{"formula": "LaNiPt intermetallic", "sg": "P-6m2", "case": "(11-21) surface plane", "xc": "an ML model of the study of adsorption in HSE06 (starting from r2SCAN's structures)", "adsorption energy E_ads of SH calculated with the HSE06 hybrid functional [eV]": -1.85}
{"formula": "Mo5As4 (molybdenum arsenide)", "sg": "I4/m", "case": "(110) surface plane", "xc": "an ML model of the study of adsorption in HSE06+D4 (starting from r2SCAN's structures)", "energy change on hydrogen adsorption using the HSE06 hybrid functional with Grimme's D4 dispersion [eV]": -0.13}
{"formula": "MgMnSnO4", "sg": "P4322", "case": "(001) surface", "xc": "an ML model of the study of adsorption in HSE06+D4 (starting from r2SCAN's structures)", "energy change on hydrogen adsorption using the HSE06 hybrid functional with Grimme's D4 dispersion [eV]": -0.58}
{"formula": "Sc3Tl14IrPb7 intermetallic", "sg": "Pmm2", "case": "(001) surface plane", "xc": "ML-DFT (r2SCAN)", "ΔE_ads(NH3) at the r²SCAN level [eV]": -0.57}
{"formula": "HfAlP (hafnium aluminum phosphide)", "sg": "Pnma", "case": "(100) surface plane", "xc": "ML-DFT (r2SCAN)", "ΔE_ads(CO) at the r²SCAN level [eV]": -1.57}
{"formula": "Mg2Ge (magnesium germanide)", "sg": "P63/mmc", "case": "(10-10) surface plane", "xc": "ML-RPBE", "ΔE_N (RPBE) [eV]": 0.33}
{"formula": "NaNi30Zn20InN4(001) surface", "sg": "C2/m", "xc": "ML-DFT (r2SCAN)", "ΔE_ads(OOH) at the r²SCAN level [eV]": 3.00}
{"formula": "BaCu2Se2 (barium copper selenide)", "sg": "P-3m1", "case": "(01-12) surface plane", "xc": "ML-RPBE", "ΔE_H (RPBE) [eV]": 0.98}
{"formula": "ZrC (zirconium carbide)", "sg": "P63/mmc", "case": "(0001) surface plane", "xc": "ML-RPBE", "ΔE_C (RPBE) [eV]": 1.92}
{"formula": "Ru2P (ruthenium phosphide)", "sg": "P-62m", "case": "(11-21) surface plane", "xc": "ML-RPBE", "ΔE_H (RPBE) [eV]": -0.58}
{"formula": "La2GaCu9 intermetallic", "sg": "P4/mmm", "case": "(001) surface plane", "xc": "ML-DFT (r2SCAN)", "ΔE_ads(OH) at the r²SCAN level [eV]": -1.97}
{"formula": "Al8PAs7(331) surface", "sg": "F-43m", "xc": "an ML model of the study of adsorption in HSE06 (starting from r2SCAN's structures)", "C adsorption energy (HSE06) [eV]": 4.04}
{"formula": "Mg6Al5Sb5Rh(100) surface", "sg": "P-4m2", "xc": "ML-RPBE", "ΔE_H (RPBE) [eV]": -0.26}
{"formula": "TbMn3CoB13Rh3(01-11) surface", "sg": "P-3m1", "xc": "ML-RPBE", "ΔE_O (RPBE) [eV]": -1.12}
{"formula": "Ti9S2 (titanium sulfide)", "sg": "Pbam", "case": "(010) surface plane", "xc": "ML-DFT (r2SCAN)", "F adsorption energy (r2SCAN) [eV]": -3.05}
{"formula": "Sr2Ag4InAl3", "sg": "P-4m2", "case": "(112) surface", "xc": "an ML model of the study of adsorption in HSE06+D4 (starting from r2SCAN's structures)", "energy change on hydrogen adsorption using the HSE06 hybrid functional with Grimme's D4 dispersion [eV]": -0.47}
{"formula": "Cs2NbI4F2", "sg": "I4/mmm", "case": "(112) surface", "xc": "an ML model of the study of adsorption in HSE06+D4 (starting from r2SCAN's structures)", "energy change on sulfur adsorption using the HSE06 hybrid functional with Grimme's D4 dispersion [eV]": 0.16}
{"formula": "Mg2SnSiP4(102) surface", "sg": "I-4", "xc": "ML-DFT (r2SCAN)", "ΔE_ads(COOH) at the r²SCAN level [eV]": -1.10}
{"formula": "BiZnTe (bismuth zinc telluride)", "sg": "P213", "case": "(100) surface plane", "xc": "ML-DFT (r2SCAN)", "ΔE_ads(OH) at the r²SCAN level [eV]": 0.12}
{"formula": "In5O6 (indium oxide)", "sg": "P21/c", "case": "(21-1) surface plane", "xc": "an ML model of the study of adsorption in HSE06+D4 (starting from r2SCAN+rVV10's structures)", "ΔE_ads(CO) at the HSE06-D4 level [eV]": -0.52}
{"formula": "HfRh intermetallic", "sg": "P4/mmm", "case": "(101) surface plane", "xc": "ML-RPBE", "ΔE_N (RPBE) [eV]": -1.62}
{"formula": "La3Bi2Te3 (lanthanum bismuth telluride)", "sg": "I4/mmm", "case": "(001) surface plane", "xc": "ML-RPBE", "ΔE_H (RPBE) [eV]": 0.57}
{"formula": "Tl2SeS(11-1) surface", "sg": "P21/c", "xc": "ML-BEEF-vdW, on RPBE's structures", "CO adsorption energy (BEEF-vdW) [eV]": -0.06}
{"formula": "Ca2PtGe2", "sg": "C2/m", "case": "(20-1) surface", "xc": "an ML model of the study of adsorption in HSE06+D4 (starting from r2SCAN's structures)", "energy change on hydrogen adsorption using the HSE06 hybrid functional with Grimme's D4 dispersion [eV]": -0.26}
{"formula": "Sr2SnBi4 intermetallic", "sg": "I4/mmm", "case": "(110) surface plane", "xc": "ML-RPBE", "ΔE_H (RPBE) [eV]": 0.28}
{"formula": "HfZrGeO6", "sg": "I-42d", "case": "(110) surface", "xc": "ML-RPBE", "ΔE_O (RPBE) [eV]": 2.57}
{"formula": "MgCaTe2 (magnesium calcium telluride)", "sg": "I-42d", "case": "(102) surface plane", "xc": "an ML model of the study of adsorption in HSE06 (starting from r2SCAN's structures)", "S adsorption energy (HSE06) [eV]": 0.08}
{"formula": "Sc2C (scandium carbide)", "sg": "Fd-3m", "case": "(331) surface plane", "xc": "ML-RPBE", "CO adsorption energy using the revised PBE functional of Hammer, Hansen and Nørskov [eV]": -3.07}
{"formula": "ZnGeAs2(102) surface", "sg": "I-42d", "xc": "an ML model of the study of adsorption in HSE06+D4 (starting from r2SCAN's structures)", "energy change on oxygen adsorption using the HSE06 hybrid functional with Grimme's D4 dispersion [eV]": 0.93}
{"formula": "Mg8CoCu9Ag3Sn2(001) surface", "sg": "P4/nmm", "xc": "ML-DFT (r2SCAN)", "ΔE_ads(CO) at the r²SCAN level [eV]": -0.42}
{"formula": "Ti5Ga2Sn", "sg": "I4/mcm", "case": "(201) surface", "xc": "ML-RPBE", "CO adsorption energy using the revised PBE functional of Hammer, Hansen and Nørskov [eV]": -2.77}
{"formula": "Zn4In2RhVO12", "sg": "P1", "case": "(100) surface", "xc": "ML-RPBE", "OOH adsorption energy using the revised PBE functional of Hammer, Hansen and Nørskov [eV]": 3.94}